Within ML-r²SCAN shifted to the HSE06 gap, ScAg5S4 in No. 71 is found to have a direct absorption at 589 nm of 6 per μm.
Within ML-r2SCAN, TaCo3 in R-3m is found to have a resistivity times mean free path along worst axis of 20 ×10⁻¹⁶ Ω m².
Within ML-r2SCAN, CuPaU2Se4 in P2/m is found to have a cohesive energy of 5.2 eV/atom.
Ca2CeGe4Ir5Pd in No. 99 was studied in ML-r2SCAN, where its plasmonic quality −ε1/ε2 at 633 nm equals 0.1.
Within ML-r²SCAN+rVV10 shifted to the HSE06 gap, Sc2SeS2 in Cmc21 is found to have an onset of direct absorption at 1 per μm of 2.6 eV.
LaRh2AlP in P4/nmm was studied in ML-r2SCAN, where its unscreened plasma energy of free electrons equals 3.9 eV.
amorphous Ta0.86Co0.09W0.05 was studied in ML-r2SCAN (remark: a learned potential made the glass), where its mean bond length equals 2.95 Å.
C18H4F10Sb2O in No. 1 was studied in ML-r²SCAN + SOC, where its conduction spin splitting equals 0 meV.
Within ML-r2SCAN, AlRhRuY2 in No. 44 is found to have a rms Fermi velocity of 4.6 ×10⁵ m/s.
Within ML-r²SCAN+U shifted to the HSE06 gap, Hf2CuSm3O9 in No. 165 is found to have a refractive index at 589 nm (across c) of 2.1.
Within ML-r²SCAN+U, sodium tetratungstate in No. 4 (at 300 K) is found to have a heat capacity weighted anharmonic linewidth percent of frequency of 3.2.
PrKS2 in No. 166 (at 300 K) was studied in ML-r²SCAN+rVV10, where its median speed (heat carriers) equals 2.3 km/s.